Properties predicted by machine learning for materials that may not exist (not simulated directly)

monoclinic CaInO₅Ta [C2/c, No. 15], tantalum-site vacancy (VTa), in the growth that favours it most / ML-r2SCAN with HSE06 band edges (remark: further charges may be stable) / E_form (EF at midgap): 6.4 eV
hexagonal indium arsenide [P6₃mc, No. 186], magnesium incorporated on the indium sublattice (MgIn) / an ML model of the study of a defect (r2SCAN, against HSE06's band edges) (remark: further charges may be stable) / formation energy of the defect with the Fermi level at mid-gap, under growth conditions that favour it: 0.5 eV
monoclinic Ge₃O₈Si [C2/m, No. 12], interstitial phosphorus atom (Pᵢ) / an ML model of the study of a defect (r2SCAN, against HSE06's band edges) (remark: further charges may be stable) / formation energy of the defect with the Fermi level at mid-gap, under growth conditions that favour it: 4.6 eV
KLiNb2O4 [R-3m], F on O's site, in the growth that favours it most / ML-r2SCAN with HSE06 band edges (remark: further charges may be stable) / E_form (EF at midgap): 2.1 eV
cubic Ba₂LiO₆Tc [Fm3̄m, No. 225], chromium incorporated on the lithium sublattice (CrLi) / an ML model of the study of a defect (r2SCAN, against HSE06's band edges) (remark: further charges may be stable) / formation energy of the defect with the Fermi level at mid-gap, under growth conditions that favour it: -1.9 eV
BaZrO3 [Pm-3m], K on Ba's site, in the growth that favours it most / ML-r2SCAN with HSE06 band edges (remark: further charges may be stable) / E_form (EF at midgap): -0.7 eV
monoclinic Ag₆GePb₃S₁₂Si₂ [P2₁/c, No. 14], fluorine incorporated on the sulfur sublattice (FS), in the growth that favours it most / ML-r2SCAN+rVV10 with HSE06 band edges (remark: further charges may be stable) / E_form (EF at midgap): 0.9 eV
hexagonal Ba₃P₂Sb₂Sr₃ [P6₃/mmc, No. 194], antimony on the phosphorus site (SbP), in the growth that favours it most / ML-r2SCAN+rVV10 with HSE06 band edges (remark: further charges may be stable) / E_form (EF at midgap): 0.5 eV
chalcopyrite magnesium germanium phosphide, aluminum incorporated on the germanium sublattice (AlGe), in the growth that favours it most / ML-r2SCAN with HSE06 band edges (remark: further charges may be stable) / E_form (EF at midgap): 0.4 eV
CsScMo2O8 [P-3m1], In on Sc's site, in the growth that favours it most / ML-r2SCAN with HSE06 band edges (remark: further charges may be stable) / E_form (EF at midgap): 0.0 eV
monoclinic CaK₄N₂O₁₀Sn₂ [Cm, No. 8], calcium-site vacancy (VCa), in the growth that favours it most / ML-r2SCAN with HSE06 band edges (remark: further charges may be stable) / E_form (EF at midgap): 0.9 eV
orthorhombic Ag₂CdS₂Se₂Sn [Fmm2, No. 42], interstitial hydrogen atom (Hᵢ), in the growth that favours it most / ML-r2SCAN+rVV10 with HSE06 band edges (remark: further charges may be stable) / E_form (EF at midgap): 1.1 eV
orthorhombic calcium magnesium silicide [Pnma, No. 62], lanthanum incorporated on the calcium sublattice (LaCa), in the growth that favours it most / ML-r2SCAN with HSE06 band edges (remark: further charges may be stable) / E_form (EF at midgap): 0.2 eV
antifluorite beryllium carbide, boron incorporated on the carbon sublattice (BC) / an ML model of the study of a defect (r2SCAN+rVV10, against HSE06's band edges) (remark: further charges may be stable) / formation energy of the defect with the Fermi level at mid-gap, under growth conditions that favour it: 0.6 eV
Y3Sc3GaAg7S14 [C2], Sc on Ag's site, in the growth that favours it most / ML-r2SCAN+rVV10 with HSE06 band edges (remark: further charges may be stable) / E_form (EF at midgap): 1.9 eV
tetragonal CuInSe₄Zn₂ [I4̄2m, No. 121], tin incorporated on the indium sublattice (SnIn), in the growth that favours it most / ML-r2SCAN with HSE06 band edges (remark: further charges may be stable) / E_form (EF at midgap): 0.4 eV
SrNH [Pnma], S on N's site, in the growth that favours it most / ML-r2SCAN with HSE06 band edges (remark: further charges may be stable) / E_form (EF at midgap): 1.7 eV
tetragonal CuFSeSr [P4/nmm, No. 129], magnesium incorporated on the copper sublattice (MgCu), in the growth that favours it most / ML-r2SCAN with HSE06 band edges (remark: further charges may be stable) / E_form (EF at midgap): 1.9 eV
monoclinic Mg₃O₄Sr [Cm, No. 8], oxygen-site vacancy (VO), in the growth that favours it most / ML-r2SCAN with HSE06 band edges (remark: further charges may be stable) / E_form (EF at midgap): -0.7 eV
SrAgSeF [P4/nmm], Cl on F's site / an ML model of the study of a defect (r2SCAN+rVV10, against HSE06's band edges) (remark: further charges may be stable) / formation energy of the defect with the Fermi level at mid-gap, under growth conditions that favour it: 1.9 eV
monoclinic Ag₂In₂Se₃Te [C2, No. 5], interstitial cadmium atom (Cdᵢ), in the growth that favours it most / ML-r2SCAN+rVV10 with HSE06 band edges (remark: further charges may be stable) / E_form (EF at midgap): 1.6 eV
rhombohedral Bi₆MoO₁₂ [R3̄, No. 148], interstitial sodium atom (Naᵢ) / an ML model of the study of a defect (r2SCAN, against HSE06's band edges, with one trapped carrier's self-interaction removed) (remark: further charges may be stable) / formation energy of the defect with the Fermi level at mid-gap, under growth conditions that favour it: 0.7 eV
triclinic sodium orthoplumbate [P1̄, No. 2], tellurium incorporated on the lead sublattice (TePb), in the growth that favours it most / ML-r2SCAN with HSE06 band edges (remark: further charges may be stable) / E_form (EF at midgap): -0.2 eV
orthorhombic germanium diselenide [Ibam, No. 72], fluorine incorporated on the selenium sublattice (FSe) / an ML model of the study of a defect (r2SCAN+rVV10, against HSE06's band edges, with one trapped carrier's self-interaction removed) (remark: further charges may be stable) / formation energy of the defect with the Fermi level at mid-gap, under growth conditions that favour it: 1.2 eV
cubic silicon [Fd3̄m, No. 227], interstitial lithium atom (Liᵢ), in the growth that favours it most / ML-r2SCAN with HSE06 band edges (remark: further charges may be stable) / E_form (EF at midgap): 0.3 eV
ordered GeTe0.75Se0.25 [No. 160], terbium-on-germanium substitution, in the growth that favours it most / ML-r2SCAN+rVV10 with HSE06 band edges (remark: further charges may be stable) / E_form (EF at midgap): 1.1 eV
tetragonal GeO₈Ti₃ [I4̄2m, No. 121], germanium on the titanium site (GeTi), in the growth that favours it most / ML-r2SCAN with HSE06 band edges (remark: further charges may be stable) / E_form (EF at midgap): 0.1 eV
monoclinic CaLiMoO₆Y [Pc, No. 7], tin incorporated on the lithium sublattice (SnLi), in the growth that favours it most / ML-r2SCAN with HSE06 band edges (remark: further charges may be stable) / E_form (EF at midgap): -1.5 eV
cubic polonium dioxide [Fm3̄m, No. 225], chlorine incorporated on the oxygen sublattice (ClO), in the growth that favours it most / ML-r2SCAN with HSE06 band edges (remark: further charges may be stable) / E_form (EF at midgap): 1.9 eV
KSrCeSbO6 [F-43m], O vacancy, in the growth that favours it most / ML-r2SCAN with HSE06 band edges (remark: further charges may be stable) / E_form (EF at midgap): 0.9 eV
KCr5S8 [C2/m], F on S's site, in the growth that favours it most / ML-r2SCAN with HSE06 band edges (remark: further charges may be stable) / E_form (EF at midgap): 0.9 eV
orthorhombic GeIn₄P₂Sb₂Si [Ama2, No. 40], interstitial hydrogen atom (Hᵢ), in the growth that favours it most / ML-r2SCAN+rVV10 with HSE06 band edges (remark: further charges may be stable) / E_form (EF at midgap): 1.4 eV